Estimates, from a fitted model

Each compound, then its ML-estimated forbidden gap [eV]
LiCu2.4K0.6TiTe4: 1.00
Cs2Nb6HgCl18: 1.24
Te0.99Se0.01: 0.35
Ba2ZnS0.9W0.1O6: 4.54
AlTe: 2.08
F4RuCu0.1Mg0.9: 2.87
Cd0.54Zn0.46O: 2.83
Ga0.4B0.6N: 4.99
Sm0.05MnBi0.95O3 (C2/c): 0.94
Cu2.1Cd0.06Zn0.96Ge0.77Si0.2Se4: 1.49
CrSi0.9Ge0.1Se3: 1.05
Ca2ScSbS6 (P2_1/c): 1.58
Cs2Na0.75Li0.25FeCl6: 2.33
AgIn2PSe2: 1.16
Yb2O2(SeO4): 3.76
Na3PO4: 6.14
Se3Cu3As4: 1.09
Pb0.98Ag0.02Se: 0.25
KLaSe4: 1.76
Ce2Ga2O7: 2.88
Bi0.63Y0.37VO4: 2.58
Ga2GeSe3: 1.78
Ba2SmRuO6: 1.33
GaAs0.61Sb0.39: 0.81